# Machine-learning estimates (not simulated directly)

[ML-r²SCAN+U] CrTiMoO6 (P42nm), (110) surface, from the bulk band edges: ionization energy = 6.38 eV
[ML-DFT-r2SCAN] LiAl2TaW2N6 (Cmc21), (110) surface, from the bulk band edges: ionization energy = 3.88 eV
[ML-DFT-HSE06] ZrWO4(010) surface (P2/c), from the bulk band edges: ionization energy = 5.37 eV
[ML-DFT-HSE06] orthorhombic perovskite yttrium indium oxide(001) surface, from the bulk band edges: ionization energy = 6.40 eV
[ML-r²SCAN+U] Mn2MgMoO8 (Cmmm), (010) surface, from the bulk band edges: ionization energy = 7.34 eV
[ML-DFT-HSE06] Ni2CrRuO6 (R-3), (21-31) surface, from the bulk band edges: ionization energy = 6.31 eV
[ML-DFT-HSE06] Y2TlRhO6(010) surface (P21/c), from the bulk band edges: ionization energy = 5.89 eV
[ML-DFT-HSE06] Sr2CdSb2(100) surface (Cmc21), from the bulk band edges: ionization energy = 3.97 eV
[ML-DFT-HSE06] C2H4ZnN8O2(10-1) surface (P-1), from the bulk band edges: ionization energy = 7.35 eV
[ML-DFT-HSE06] C7H5Cl2NO(50-2) surface (Cc), from the bulk band edges: ionization energy = 6.39 eV
[ML-DFT-HSE06] Zn2GaPSO(100) surface (Cmc21), from the bulk band edges: ionization energy = 6.07 eV
[ML-r²SCAN+rVV10] Cd2TeS (P3m1), (11-20) surface, from the bulk band edges: ionization energy = 5.35 eV